ML-r2SCAN predicts that V3Mo3B4 (Amm2) has an imaginary part of the interband dielectric function at 1 eV of 43.8. ML-r2SCAN predicts that BeCrMn2N (#123) has an imaginary part of the interband dielectric function at 1 eV of 21.4. ML-r2SCAN gives AgSb8Si3 (#148) an imaginary part of the interband dielectric function at 1 eV of 24.5. ML-r2SCAN predicts that V6NiAu (Pm-3) has an imaginary part of the interband dielectric function at 1 eV of 57. ML-r2SCAN predicts that GdNi5Si3 (#62) has an imaginary part of the interband dielectric function at 1 eV of 35.5. ML-r2SCAN gives Ni2PY5 (#140) an imaginary part of the interband dielectric function at 1 eV of 35.7. ML-r2SCAN predicts that C4Hf4N4PTa3 (#186) has an imaginary part of the interband dielectric function at 1 eV of 14.3. ML-r2SCAN gives IrLaPdTi (#216) an imaginary part of the interband dielectric function at 1 eV of 36.6. ML-r2SCAN gives LaIr4P3 (P4/mmm) an imaginary part of the interband dielectric function at 1 eV of 21.7. ML-r2SCAN+rVV10 gives As4Bi12Ca5Hf15Sb4 (#71) an imaginary part of the interband dielectric function at 1 eV of 17.6. ML-r2SCAN gives Ru4Ti2V3 (#12) an imaginary part of the interband dielectric function at 1 eV of 36.5. ML-r2SCAN predicts that Y2Fe3Si (R-3m) has an imaginary part of the interband dielectric function at 1 eV of 40.0. ML-r2SCAN+rVV10 gives Ba2FeSr2Zn3 (#129) an imaginary part of the interband dielectric function at 1 eV of 26.9. ML-r2SCAN predicts that La2Ag3Al (Cm) has an imaginary part of the interband dielectric function at 1 eV of 43.8. ML-r2SCAN predicts that GeMn8 (#69) has an imaginary part of the interband dielectric function at 1 eV of 31.0. ML-r2SCAN gives AgAu2Ga2PdZn2 (#8) an imaginary part of the interband dielectric function at 1 eV of 34.5. ML-r2SCAN gives Al18Mg3Mo2 (#2) an imaginary part of the interband dielectric function at 1 eV of 52.9. ML-r2SCAN gives Au4Ca12Pd2Rh3 (#12) an imaginary part of the interband dielectric function at 1 eV of 34.2. ML-r2SCAN gives Au4Ca2FeSi3 (#115) an imaginary part of the interband dielectric function at 1 eV of 30.8. ML-r2SCAN predicts that CaGa6Pd4 (#187) has an imaginary part of the interband dielectric function at 1 eV of 53.5. ML-r2SCAN gives As6W2Y3 (#139) an imaginary part of the interband dielectric function at 1 eV of 21.7. ML-r2SCAN predicts that Ag6Ga2Mg (#123) has an imaginary part of the interband dielectric function at 1 eV of 28.5. ML-r2SCAN predicts that Co8Cu5PtY7Zn3 (#47) has an imaginary part of the interband dielectric function at 1 eV of 38.2. ML-r2SCAN gives AcGeRu (#129) an imaginary part of the interband dielectric function at 1 eV of 19.2. ML-r2SCAN gives Au3Bi2Pd2 (#2) an imaginary part of the interband dielectric function at 1 eV of 43.2. ML-r2SCAN predicts that Co3Fe3InLa3Nb5 (#31) has an imaginary part of the interband dielectric function at 1 eV of 44.6. ML-r2SCAN gives CoFr2NZn (#6) an imaginary part of the interband dielectric function at 1 eV of 9.2. ML-r2SCAN predicts that Mg2Sc3Al8Zn2Pd3 (P-6m2) has an imaginary part of the interband dielectric function at 1 eV of 42.5. ML-r2SCAN gives Al4Mg2Ni3Sn2Zr4 (#46) an imaginary part of the interband dielectric function at 1 eV of 34.6. ML-r2SCAN gives Y3Rh3Zn8 (Immm) an imaginary part of the interband dielectric function at 1 eV of 47.3. ML-r2SCAN predicts that CuFe2Mn (#123) has an imaginary part of the interband dielectric function at 1 eV of 30.6. ML-r2SCAN predicts that Hf2OTaZr (#123) has an imaginary part of the interband dielectric function at 1 eV of 35.0.